Surrogate-model predictions

film of α2-Ti₃Al(0001) on cubic BP(111)B by surrogate r²SCAN+rVV10 (remark: this method failed a lab check: work of separation) => work of interfacial separation 2.76 J/m2
film of tetragonal TaMoN(001) on tetragonal Hf₂Si(211) by surrogate r²SCAN+rVV10 => work of interfacial separation 2.48 J/m2